Estimated by a model fitted to DFT

At the ML-predicted r2SCAN level, substitutional As on the O sublattice diffusing with a O vacancy [-1] in polar orthorhombic HfO2 shows a hopping barrier for long-range diffusion of 3 eV.